Surrogate-model predictions

According to ML-r²SCAN+rVV10, a cubic TbMg (110)/cubic PtIn2 (111) junction has an interface separation energy of 1.97 J/m^2.
According to ML-r²SCAN+rVV10, C2/c Pd5B2(201) on P42/mmc PtS(110) (remark: this method failed a lab check: work of separation) has an interface separation energy of 2.21 J/m^2.
At the ML-r²SCAN+rVV10 level, a cubic Nb3Ge (100)/cubic Co (111) junction shows an interface separation energy of 3.82 J/m^2.
According to ML-r²SCAN+rVV10, Pnma PdGe(101) on Pnma GeS(100) (remark: this method failed a lab check: work of separation) has an interface separation energy of 1 J/m^2.
According to ML-r²SCAN+rVV10, an orthorhombic PdSi (101)/orthorhombic BaH2 (001) junction (remark: this method failed a lab check: work of separation) has an interface separation energy of 1.22 J/m^2.
According to ML-r²SCAN+rVV10, a tetragonal NbPd3 (001)/tetragonal SrMoO4 (001) junction (remark: this method failed a lab check: work of separation) has an interface separation energy of 2.17 J/m^2.
According to ML-r²SCAN+rVV10, a cubic HfB12 (111)/cubic TiRu (111) junction has an interface separation energy of 5.25 J/m^2.
According to ML-r²SCAN+rVV10, a rhombohedral RbSmO2 (10-14)/cubic BN (110) junction has an interface separation energy of 1.08 J/m^2.
According to ML-r²SCAN+rVV10, a cubic Rh (111)/cubic Cr (100) junction has an interface separation energy of 4.79 J/m^2.
According to ML-r²SCAN+rVV10, R32 Ni3S2(10-11) on Fm-3m Ag(110) has an interface separation energy of 1.42 J/m^2.
At the ML-r²SCAN+rVV10 level, a hexagonal Nb3S4 (11-20)/tetragonal NbRu (110) junction shows an interface separation energy of 2.64 J/m^2.
At the ML-r²SCAN+rVV10 level, a hexagonal Ti3Se4 (10-10)/hexagonal ZrTe (10-10) junction shows an interface separation energy of 0.89 J/m^2.
According to ML-r²SCAN+rVV10, a hexagonal InN (10-10)/orthorhombic RuP2 (010) junction has an interface separation energy of 2.04 J/m^2.
According to ML-r²SCAN+rVV10, a film of Sn (100) on NiGe (210) (MnP structure) (remark: this method has passed no lab check, and failed one on pairs that react) has a work of interfacial separation per unit area of 1.75 J/m^2.
At the ML-r²SCAN+rVV10 level, a TaN (10-10) (P-6m2)/tetragonal La2BiO2 (103) junction shows an interface separation energy of 1.24 J/m^2.
According to ML-r²SCAN+rVV10, a rhombohedral CsICl2 (12-32)/tetragonal Bi2O2Te (103) junction has an interface separation energy of 0.34 J/m^2.
According to ML-r²SCAN+rVV10, a trigonal Ta2N (11-2-1)/tetragonal CoSn2 (110) junction has an interface separation energy of 2.52 J/m^2.
According to ML-r²SCAN+rVV10, a trigonal SiTe2 (10-10)/trigonal Ag2BaS2 (0001) junction (remark: this method failed a lab check: work of separation) has an interface separation energy of 0.43 J/m^2.
According to ML-r²SCAN+rVV10, a cubic Co (100)/hexagonal Pd2Ge (11-21) junction has an interface separation energy of 3.46 J/m^2.
At the ML-r²SCAN+rVV10 level, a cubic Al (111)/hexagonal Tc (10-11) junction shows an interface separation energy of 4.76 J/m^2.
According to ML-r²SCAN+rVV10, a hexagonal LaZn5 (0001)/tetragonal MoSi2 (110) junction has an interface separation energy of 2.89 J/m^2.
At the ML-r²SCAN+rVV10 level, Im-3m Ta(110) on Pnma NiGe(011) shows an interface separation energy of 3.7 J/m^2.
At the ML-r²SCAN+rVV10 level, a cubic LaSn3 (100)/tetragonal Ba3In2O6 (001) junction (remark: this method failed a lab check: work of separation) shows an interface separation energy of 1.13 J/m^2.
According to ML-r²SCAN+rVV10, a cubic Ta (100)/cubic Au (110) junction has an interface separation energy of 4.4 J/m^2.
At the ML-r²SCAN+rVV10 level, a film of Ir (111) on Mo-terminated Mo2B (001) (CuAl2 structure) (remark: this method has passed no lab check, and failed one on pairs that react) shows a work of interfacial separation per unit area of 5.82 J/m^2.
According to ML-r²SCAN+rVV10, a hexagonal SrPd5 (10-10)/hexagonal PbI2 (0001) [4H polytype] junction (remark: this method failed a lab check: work of separation) has an interface separation energy of 0.8 J/m^2.
At the ML-r²SCAN+rVV10 level, a trigonal PtSe2 (0001)/tetragonal BaHBr (001) junction (remark: this method failed a lab check: work of separation) shows an interface separation energy of 0.29 J/m^2.
At the ML-r²SCAN+rVV10 level, a tetragonal Hf2Si (101)/rhombohedral RbTbSe2 (10-11) junction (remark: this method failed a lab check: work of separation) shows an interface separation energy of 1.05 J/m^2.
At the ML-r²SCAN+rVV10 level, I4/mcm W5Si3(100) on R-3c Ga2O3(10-11) (remark: this method failed a lab check: work of separation) shows an interface separation energy of 2.35 J/m^2.
At the ML-r²SCAN+rVV10 level, a cubic LaMg2 (100)/tetragonal MnPd (001) junction shows an interface separation energy of 2.67 J/m^2.
According to ML-r²SCAN+rVV10, Fm-3m NaCl(100) on Fm-3m Xe(100) has an interface separation energy of 0.12 J/m^2.
At the ML-r²SCAN+rVV10 level, a cubic CuAu3 (110)/trigonal La2O3 (01-11) junction (remark: this method failed a lab check: work of separation) shows an interface separation energy of 1.02 J/m^2.